crystal & space group & system & theory & tunnelling contribution as a percentage of thermal conductivity \\
\hline
BaB$_{2}$In$_{2}$O$_{7}$ & No. 136 & at 300 K & ML-r²SCAN & 17.0 \\
Ca$_{35}$Cd$_{5}$Te$_{32}$Se$_{8}$ & No. 139 & at 300 K & ML-r2SCAN+rVV10 & 8.6 \\
ScOBr & No. 129 & at 300 K & ML-r²SCAN & 2.4 \\
Ga(SO$_{4}$)F & No. 15 & at 300 K & ML-r²SCAN & 7.3 \\
CuCl$_{2}$ & No. 5 & at 300 K & ML-r²SCAN & 4.2 \\
LiFeGeO4 & C2221 & at 300 K & ML-r2SCAN+U & 3.7 \\
MoSeO & No. 164 & at 300 K & ML-r2SCAN+rVV10 & 0.1 \\
NaMg$_{3}$ScZnTe$_{6}$ & No. 4 & at 300 K & ML-r²SCAN & 7.9 \\
SrAl$_{2}$SiO$_{4}$(OH)$_{4}$ & No. 88 & at 300 K & ML-r²SCAN & 20.2 \\
K$_{2}$PdSe$_{2}$ & No. 71 & at 300 K & ML-r²SCAN & 3.5 \\
MgTiSe$_{3}$ & No. 57 & at 300 K & ML-r2SCAN+U & 12.7 \\
Cu2MgGeTe2S2 & C2 & at 300 K & ML-r²SCAN & 1.7 \\
RaLuAgTe$_{3}$ & No. 63 & at 300 K & ML-r2SCAN+rVV10 & 7.9 \\
CaRhTaO$_{6}$ & No. 102 & at 300 K & ML-r2SCAN+U & 9.8 \\
CsGdS$_{4}$ & No. 125 & at 300 K & ML-r2SCAN+rVV10 & 5.1 \\
CsIn3 & I-4m2 & at 300 K & ML-r²SCAN & 14.3 \\
Sc2(CN2)3 & R-3c & at 300 K & ML-r²SCAN & 11.8 \\
Ba4Cr3Sn8PbF32 & P1 & at 300 K & ML-r2SCAN+U & 49.5 \\
BiSbTe2S & R3m & at 300 K & ML-r2SCAN+rVV10 & 10.4 \\
Ra$_{3}$SrS$_{4}$ & No. 65 & at 300 K & ML-r2SCAN+rVV10 & 3.4 \\
GaMnF$_{6}$ & No. 148 & at 300 K & ML-r2SCAN+U & 5.3 \\
K$_{2}$Ba$_{11}$Al$_{3}$P$_{11}$ & No. 2 & at 300 K & ML-r²SCAN & 21.9 \\
Ag$_{11}$GeP$_{3}$S$_{15}$ & No. 1 & at 300 K & ML-r²SCAN & 48.0 \\
NiV$_{2}$Te$_{2}$O$_{10}$ & No. 2 & at 300 K & ML-r2SCAN+U & 9.7 \\